None of the values below was calculated or measured; each is a machine-learned estimate of what the named method would yield. Some random noise has been added.

Surrogate r2SCAN puts the relaxed interfacial work of separation for the Au(001)/CaWO4(001) (scheelite structure) stack with 3.7 atoms/nm² of P between the layers (remark: not checked against measurements) at 0.1 J/m2.
Using surrogate r2SCAN, we find that the work of adhesion (energy per area to part the interface into relaxed surfaces, leaving the impurity where the energy is lower) for Al(111) on B-ended aluminium diboride-type HfB2(0001) with 3.4e14 C atoms per square centimetre where the two meet (remark: not checked against measurements) is 2.3 J/m2.
For the binding energy for the Li-on-Zn substitution and interstitial H on neighbouring sites in zinc-blende ZnTe (remark: all defects neutral), the surrogate HSE06 value is 2.6 eV.
Modelling S on a host lattice site at the interface between amorphous PrYO3 and Ge(001) (remark: an idealized interface; a learned potential made the glass) with surrogate r2SCAN, one finds that the bulk-to-interface segregation energy is about -3.5 eV.
